Estimated by a model fitted to DFT

Task: estimate the ML-r2SCAN result for the As_C-V_C pair in charge state -2 in SiC (P63mc) (4H).
Answer: migration energy 3.29 eV